Surrogate-model predictions for known or invented materials.

Q: What does ML-r2SCAN+rVV10 with HSE06 band edges give for an orthorhombic RuAl2 (111)/monoclinic Ba3P14 (10-1) stack?
A: The VBM of RuAl2 relative to Ba3P14 is 2.0 eV.